Properties predicted by machine learning for materials that may not exist

Calculations on BaLaAg$_3$ (#63) with ML-r²SCAN yield a DOS at E$_F$ of 0.680 per eV per atom. With ML-r²SCAN, we obtain for Hf$_5$Pt (#123) a DOS at E$_F$ of 0.98 per eV per atom. Calculations on Ca$_3$Rh$_2$Cu (#123) with ML-r²SCAN yield a DOS at E$_F$ of 0.418 per eV per atom. With ML-r²SCAN+rVV10, we obtain for Hf$_{15}$Sn$_6$Te$_8$P$_3$Ir (#12) a DOS at E$_F$ of 0.339 per eV per atom.